formula  space group  functional  estimated least direct gap [eV]
triclinic Sr3(CO3)2  P-1, No. 2  ML-r2SCAN meta-GGA  4.33
tetragonal Be2Am2GeO7  P-42_1m, No. 113  ML-HSE06 hybrid DFT  3.11
monoclinic MgV4O8  Cm, No. 8  ML-HSE06 hybrid DFT  1.66
Y4Mn2TiGeO8  P2221  ML-r²SCAN+U  1.25
monoclinic Na3La2TiS6  C2/m, No. 12  ML-HSE06 hybrid DFT  2.31
BeBi2Br8  P1  ML-HSE06 hybrid DFT  3.57
monoclinic Rb3K2CuAs2  C2/c, No. 15  ML-HSE06 hybrid DFT  1.43
hexagonal KTaN2  P-62m, No. 189  ML-HSE06 hybrid DFT  2.55
ZnSrTe2  I-42d  ML-DFT-LDA  1.51
cubic Nb2O5  Pm-3m, No. 221  ML-HSE06 hybrid DFT  3.51
K2OSeCl4  Cmcm  ML-HSE06 hybrid DFT  4.15
C10H24Cl4CuN4S2  P-1  ML-r²SCAN+rVV10  1.28